compound  functional  remark  result
52GeO2-21SiO2-18ZnO-9TiO2 glass (mol%)  ML-r²SCAN  a learned potential made the glass  static dielectric constant 7.27
MnSb(10-11) [P6_3/mmc] on top of AgInS2(110) [I-42d]  ML-r²SCAN+rVV10 with HSE06 band edges  this method failed a lab check  electron barrier height 0.12 eV